Estimated by a model fitted to DFT

Q: What does ML-estimated r2SCAN give for Cu in interstitial configuration with charge -1 in HfO2 in P21/c (monoclinic)?
A: The long-range migration barrier is 1.92 eV.